Estimates for ideal, clean interfaces

According to ML-estimated r²SCAN+rVV10, the CaMg₂As₂(101̄1)/Rb₂P₃(111) interface has a work per unit area to separate the interface into two free surfaces of 0.49 J/m2.
According to ML-estimated r²SCAN+rVV10, Pb(001) on Bi2O3(010) (bismite structure) (remark: this method failed a lab check: a work of adhesion's change between two substrates) has a reversible work per unit area to separate the interface into two free surfaces of 0.41 J/m2.
At the ML-estimated r²SCAN+rVV10 level, the Cu₂SnTe₃(010)/VN(100) interface shows a work per unit area to separate the interface into two free surfaces of 0.6 J/m2.
According to ML-estimated r²SCAN+rVV10, R-3m CaGa2As2(10-14) on R-3c Fe2O3(01-12) has a work per unit area to separate the interface into two free surfaces of 0.97 J/m2.
At the ML-estimated r²SCAN+rVV10 level, Ta-terminated TaN(0001) (ε-TaN structure) covered by Al(111) (remark: this method has passed no lab check, and failed one on pairs that react) shows a reversible work per unit area to separate the interface into two free surfaces of 4.52 J/m2.
According to ML-estimated r²SCAN+rVV10, the SrIn₂O₄(001)/NaF(100) interface has a work per unit area to separate the interface into two free surfaces of 0.82 J/m2.
At the ML-estimated r²SCAN+rVV10 level, the La₁₀Si₈O₃(101̄0)/Ta₂O₅(100) interface (remark: this method failed a lab check: work of separation) shows a work per unit area to separate the interface into two free surfaces of 1.62 J/m2.
At the ML-estimated r²SCAN+rVV10 level, the LiPb(101̄1)/CuGaS₂(101) interface (remark: this method failed a lab check: work of separation) shows a work per unit area to separate the interface into two free surfaces of 1.28 J/m2.
According to ML-estimated r²SCAN+rVV10, the NdZn(110)/V(100) interface has a work per unit area to separate the interface into two free surfaces of 2.94 J/m2.
At the ML-estimated r²SCAN+rVV10 level, the TiAlN₂(110) [rock salt (100)]/Nb₄N₅(100) interface shows a work per unit area to separate the interface into two free surfaces of 1.79 J/m2.
According to ML-estimated r²SCAN+rVV10, the In(001)/MnSe(100) interface (remark: this method failed a lab check: work of separation) has a work per unit area to separate the interface into two free surfaces of 0.66 J/m2.
At the ML-estimated r²SCAN+rVV10 level, the HfN(100)/SiO₂(001) [P4₁2₁2] interface (remark: this method failed a lab check: work of separation) shows a work per unit area to separate the interface into two free surfaces of 2.17 J/m2.
According to ML-estimated r²SCAN+rVV10, the Th(111)/Sc₂O₂S(0001) interface (remark: this method failed a lab check: work of separation) has a work per unit area to separate the interface into two free surfaces of 1.82 J/m2.
At the ML-estimated r²SCAN+rVV10 level, the SrTl(111)/YSe(100) interface shows a work per unit area to separate the interface into two free surfaces of 0.85 J/m2.
According to ML-estimated r²SCAN+rVV10, CeO₂(111) (fluorite type) covered by Pb(001) (remark: this method failed a lab check: a work of adhesion's change between two substrates) has a reversible work per unit area to separate the interface into two free surfaces of 0.68 J/m2.
At the ML-estimated r²SCAN+rVV10 level, I41md NbP(103) on R-3m KLaO2(0001) (remark: this method failed a lab check: work of separation) shows a work per unit area to separate the interface into two free surfaces of 0.46 J/m2.